Surrogate-model predictions

## cubic YPo(100) on a tetragonal MnIr(101) substrate
ML-r2SCAN+rVV10 results
work of separation (WoS): 2.5 J m-2

## cubic ZnS(100) on a trigonal CaI$_2$(0001) substrate
ML-r2SCAN+rVV10 results
work of separation (WoS): 0.2 J m-2

## Cd(0001) on WSi2(110) (molybdenum disilicide structure)
ML-r2SCAN+rVV10 results
remark: this method has passed no lab check, and failed one on pairs that react
interfacial cleavage energy: 1.5 J m-2

## cubic LaS(100) on a tetragonal SnO$_2$(110) substrate
ML-r2SCAN+rVV10 results
remark: this method failed a lab check: work of separation
work of separation (WoS): 2.4 J m-2

## cubic LaRu$_2$(110) on a cubic Si(110) substrate
ML-r2SCAN+rVV10 results
remark: this method failed a lab check: work of separation
work of separation (WoS): 3.8 J m-2

## rhombohedral KSmS$_2$(0001) on a rhombohedral KTbS$_2$(0001) substrate
ML-r2SCAN+rVV10 results
work of separation (WoS): 1.2 J m-2

## TiAl(101) on LiTaO3(11−20) (lithium niobate structure)
ML-r2SCAN+rVV10 results
remark: this method failed a lab check: a work of adhesion's change between two substrates
interfacial cleavage energy: 2.1 J m-2

## W(110) [Im$\bar{3}$m] on a cubic Cu$_{15}$Si$_4$(110) substrate
ML-r2SCAN+rVV10 results
work of separation (WoS): 4.3 J m-2